Within ML-DFT-r2SCAN, LaGe2Al [Fm-3m] is found to have a predicted band gap of 0.00 eV.
Within ML-DFT-r2SCAN, SrRh3As2 [C2] is found to have a predicted band gap of 0.00 eV.
La2Mg3Ag [Pmm2] was studied in ML-DFT-r2SCAN, where its predicted band gap equals 0.00 eV.
Within ML-DFT-r2SCAN, UGaNb2N4 [R3m] is found to have a predicted band gap of 0.00 eV.
Mn2Pt [Cmcm] was studied in ML-DFT-r2SCAN, where its predicted band gap equals 0.00 eV.
Within ML-DFT-r2SCAN, Ti2Pt3Co [I-4m2] is found to have a predicted band gap of 0.00 eV.
Within ML-r²SCAN+rVV10, K2In(HF2)S2 [P21] is found to have a predicted band gap of 2.50 eV.
K2Ag2HgCl6 [P2/c] was studied in ML-r²SCAN+rVV10, where its predicted band gap equals 1.76 eV.